Neural-network predictions for real and hypothetical materials (not simulated directly)

With ML-r2SCAN+U, we obtain for CrBa₂PO₆ [Fm3̄m, #225] (remark: without LO-TO splitting) a top zone-centre optical mode of 791 cm^-1.
Calculations on the (001) AuNaSe₂ surface [P2₁/c, #14] with ML-RPBE yield an E_ad of H using RPBE of 0.8 eV.
Calculations on the (110) BeCsSbSe₃ surface [Cmc2₁, #36] with ML-DFT (r2SCAN) yield a specific surface energy of 0.2 J/m2.
Calculations on the (001) Ga₂IrNi surface [P2₁, #4] with ML-r2SCAN+rVV10 yield a work function Φ of 4.8 eV.
Calculations on Cu at infinite dilution in face-centered cubic Rh with ML-DFT (r2SCAN) yield a ΔH_sol (elemental solute reference) of 0.3 eV.
Calculations on the GaAsP (P content 50%)/Al₀.₄₃₇₅Ga₀.₅₆₂₅As₀.₇₅Sb₀.₂₅ heterojunction (substrate: GaAs(110)) with ML-HSE06 + spin-orbit coupling (remark: this method failed a lab check) yield a CBO (second layer − the first layer) of 0.1 eV.
With ML-DFT (r2SCAN), we obtain for AgNbSe₂ [P6₃/mmc, #194] a Drude plasma energy ħΩ_p of 0.9 eV.
Calculations on 1L-Bi₂Se₃ supported on ZrC(100) with ML-r2SCAN+rVV10 with HSE06 band edges (remark: this method failed a lab check) yield an E_c − E_F at the interface of -0.8 eV.
With ML-DFT (r2SCAN), we obtain for the (110) surface of SrNiGe [P4/nmm] a work function Φ of 3.0 eV.
Calculations on the Nd₀.₇Ti₀.₃O₁.₆₅/4H-SiC insulator-semiconductor interface with ML-r2SCAN with hybrid band edges (remark: a learned potential made the glass; this method failed a lab check; 4f levels left out) yield a conduction-edge offset (insulator relative to the semiconductor) of 0.1 eV.
Calculations on Ca₆AgS₉ [C2/m, #12] with ML-r2SCAN+rVV10 yield a shear modulus G of 25 GPa.
With ML-r2SCAN+U and HSE06, we obtain for CrPoNbCl₆ [P4₂nm, #102] a static dielectric constant κ of 7.